Estimated by a model fitted to DFT

{"compound": "Sb(0001) on TaB(111) (CrB structure)", "method": "estimated r2SCAN+rVV10", "remark": "this method has passed no lab check, and failed one on pairs that react", "separation work [J m⁻²]": 1.48}
{"compound": "Fm-3m LaSe(100) on P-3m1 Ag2F(01-11)", "method": "estimated r2SCAN+rVV10", "ideal work of separation (W_sep) [J m⁻²]": 2.17}
{"compound": "tetragonal Na2HgO2(001) covered by tetragonal MgF2(101)", "method": "estimated r2SCAN+rVV10", "ideal work of separation (W_sep) [J m⁻²]": 0.26}
{"compound": "Be(0001) on a fluorite-type CoSi2(111) substrate", "method": "estimated r2SCAN+rVV10", "remark": "this method has passed no lab check, and failed one on pairs that react", "separation work [J m⁻²]": 2.55}
{"compound": "hexagonal Cd(0001) covered by cubic ScPd3(111)", "method": "estimated r2SCAN+rVV10", "ideal work of separation (W_sep) [J m⁻²]": 2.33}
{"compound": "loellingite FeAs2(001) covered by cubic LaZn(110)", "method": "estimated r2SCAN+rVV10", "remark": "this method failed a lab check: work of separation", "ideal work of separation (W_sep) [J m⁻²]": 2.81}
{"compound": "oP10-CrB4(100) covered by fcc Al(100)", "method": "estimated r2SCAN+rVV10", "ideal work of separation (W_sep) [J m⁻²]": 4.12}
{"compound": "Cmcm ScGe(010) on I-42d SiO2(100)", "method": "estimated r2SCAN+rVV10", "remark": "this method failed a lab check: work of separation", "ideal work of separation (W_sep) [J m⁻²]": 2.34}
{"compound": "cubic LaMg(110) covered by fcc Ag(111)", "method": "estimated r2SCAN+rVV10", "ideal work of separation (W_sep) [J m⁻²]": 2.02}
{"compound": "orthorhombic SrHfO3(010) covered by tetragonal AlGaAs2(100) [zincblende (110)]", "method": "estimated r2SCAN+rVV10", "ideal work of separation (W_sep) [J m⁻²]": 1.36}
{"compound": "β-Ag2MoO4(111) covered by cubic Yb(111)", "method": "estimated r2SCAN+rVV10", "remark": "this method failed a lab check: work of separation", "ideal work of separation (W_sep) [J m⁻²]": 2.37}
{"compound": "Fm-3m Pd(111) on Pm-3m AuZn(100)", "method": "estimated r2SCAN+rVV10", "ideal work of separation (W_sep) [J m⁻²]": 3.71}
{"compound": "SnSe(010) [Cmcm] covered by α-Nd2S3(101)", "method": "estimated r2SCAN+rVV10", "ideal work of separation (W_sep) [J m⁻²]": 0.44}
{"compound": "trigonal Ge2Sb2Te5(0001) covered by orthorhombic Sc2S3(001)", "method": "estimated r2SCAN+rVV10", "ideal work of separation (W_sep) [J m⁻²]": 0.4}
{"compound": "D03 Fe3Al(100) covered by cubic SrTl(111)", "method": "estimated r2SCAN+rVV10", "ideal work of separation (W_sep) [J m⁻²]": 1.93}
{"compound": "α-V3S(110) covered by cubic NdSe(100)", "method": "estimated r2SCAN+rVV10", "ideal work of separation (W_sep) [J m⁻²]": 1.91}
{"compound": "P63/mmc Nb2AlC(0001) on Fm-3m CoSi2(110)", "method": "estimated r2SCAN+rVV10", "ideal work of separation (W_sep) [J m⁻²]": 5.11}
{"compound": "trigonal NiTe2(0001) covered by monoclinic Ta2Te3(20-1)", "method": "estimated r2SCAN+rVV10", "ideal work of separation (W_sep) [J m⁻²]": 0.33}
{"compound": "orthorhombic V2MoO8(010) covered by rhombohedral HgIn(11-20)", "method": "estimated r2SCAN+rVV10", "remark": "this method failed a lab check: work of separation", "ideal work of separation (W_sep) [J m⁻²]": 1.19}
{"compound": "cubic CsF(100) covered by hexagonal Cr2AlC(0001)", "method": "estimated r2SCAN+rVV10", "remark": "this method failed a lab check: work of separation", "ideal work of separation (W_sep) [J m⁻²]": 0.44}
{"compound": "antifluorite Ir2P(110) covered by orthorhombic SrRuO3(100)", "method": "estimated r2SCAN+rVV10", "ideal work of separation (W_sep) [J m⁻²]": 2.12}
{"compound": "orthorhombic ScGe2(010) covered by cubic LuRh2(111)", "method": "estimated r2SCAN+rVV10", "ideal work of separation (W_sep) [J m⁻²]": 3.85}
{"compound": "P4/mmm TiAl(001) on Fm-3m YP(100)", "method": "estimated r2SCAN+rVV10", "ideal work of separation (W_sep) [J m⁻²]": 3.32}
{"compound": "rhombohedral Ca2PI(10-14) covered by cubic YB12(110)", "method": "estimated r2SCAN+rVV10", "remark": "this method failed a lab check: work of separation", "ideal work of separation (W_sep) [J m⁻²]": 1.5}
{"compound": "P42/mnm MnF2(100) on Fm-3m HoN(100)", "method": "estimated r2SCAN+rVV10", "ideal work of separation (W_sep) [J m⁻²]": 0.82}
{"compound": "tetragonal GeO2(110) covered by rutile RuO2(101)", "method": "estimated r2SCAN+rVV10", "remark": "this method failed a lab check: work of separation", "ideal work of separation (W_sep) [J m⁻²]": 0.99}
{"compound": "tetragonal TiGa3(001) covered by orthorhombic Ru2Si(001)", "method": "estimated r2SCAN+rVV10", "ideal work of separation (W_sep) [J m⁻²]": 3.84}
{"compound": "cubic BP(100) covered by trigonal Er2O2Se(0001)", "method": "estimated r2SCAN+rVV10", "ideal work of separation (W_sep) [J m⁻²]": 1.91}
{"compound": "Ccce AuSn4(001) on P63/mmc YCuO2(10-10)", "method": "estimated r2SCAN+rVV10", "remark": "this method failed a lab check: work of separation", "ideal work of separation (W_sep) [J m⁻²]": 0.64}
{"compound": "Pm-3m Sr3BiN(110) on I-42d ZnSnSb2(110)", "method": "estimated r2SCAN+rVV10", "ideal work of separation (W_sep) [J m⁻²]": 0.89}
{"compound": "cubic Ni3Ge(111) covered by tetragonal FePt(001)", "method": "estimated r2SCAN+rVV10", "ideal work of separation (W_sep) [J m⁻²]": 3.94}
{"compound": "cubic Cu3Au(100) covered by orthorhombic VB(010)", "method": "estimated r2SCAN+rVV10", "ideal work of separation (W_sep) [J m⁻²]": 4.16}